Estimates from a network trained on simulations for real and hypothetical materials

Task: estimate the ML-r2SCAN meta-GGA result for Al3GaCu4Se8 in I-42d.
Answer: mean linear thermal expansion at 300 K 9.0 ppm/K